Machine-learning estimates, not calculations

At the ML-predicted r2SCAN+rVV10 level, I4/mmm Ba2ZrS4(001) on P21/c TaON(100) shows a work of separation (WoS) of 1.08 J m-2.

At the ML-predicted r2SCAN+rVV10 level, α-W(111) grown on MnTiO3(0001) (remark: this method failed a lab check: work of separation) shows a work of separation (WoS) of 2.25 J m-2.